Estimated by a model fitted to DFT

The nearest-neighbour pair of one Zn atom in an interstitial position and an interstitial Cl atom in wurtzite ZnO was studied in ML-predicted HSE06 (remark: shallow levels aren't counted), where its transition level below conduction band (+3/+1) equals 0.33 eV. A defect pair of the Cu interstitial and the vanadium interstitial in monoclinic HfO₂ in P2₁/c, monoclinic was studied in estimated HSE06 (remark: shallow levels aren't counted), where its transition level ε(0/1-) measured from the VBM equals 4.93 eV. Within ML-estimated HSE06, the Se_Si-Cu_i pair in diamond cubic Si in Fd-3m is found to have a binding energy in the neutral charge state of 0.78 eV. Zn occupying one Al site and the Re_La substitutional defect on neighbouring sites in rhombohedral LaAlO3 in R-3c was studied in ML-predicted HSE06 (remark: shallow levels aren't counted), where its ε(0/-1) referenced to the valence band edge equals 3.86 eV. The Al_Ge-In_Ge complex in diamond-cubic Ge was studied in ML-HSE06, where its binding energy (positive if they attract) (between neutral defects) equals -0.12 eV. An extra Na atom between lattice sites paired with an extra F atom between lattice sites at nearest-neighbour distance in α-quartz SiO2 was studied in ML-predicted HSE06 (remark: shallow levels aren't counted), where its E(0/-2) − E_VBM equals 7.52 eV. Within surrogate HSE06, Zn substituting for B directly beside a single Ga atom replacing As in zinc-blende BAs is found to have a fixed-charge binding energy (q = 0) of 0.94 eV. Within ML-predicted HSE06, a complex of a Si_Ca substitution and a chromium atom at an interstitial site in fluorite CaF2 is found to have an energy gain upon Si_Ca(+2) + Cr_i(0) → Si_Ca–Cr_i(+2) of 1.83 eV. Within ML-HSE06, Si substituting for Zr beside As replacing a Zr atom in HfZrO4 in Pc (an ordered alloy) is found to have an energy released by the reaction As_Zr(-1) + Si_Zr(0) → As_Zr–Si_Zr(-1) of 0.53 eV. Within estimated r2SCAN, As interstitial with charge -1 in β-Ga2O3 is found to have an activation energy for migration of 0.55 eV. Within ML-predicted r2SCAN, substitutional Re on the In sublattice diffusing with a In vacancy in charge state -3 in In2O3 in Ia-3 (bixbyite) is found to have a diffusion barrier of 2.69 eV. Within surrogate HSE06, the Sr_Ga-V_In complex in InGaZnO4 in P2/m (an ordered alloy) (remark: shallow levels aren't counted) is found to have a ε(+1/0) − E_V of 0.68 eV.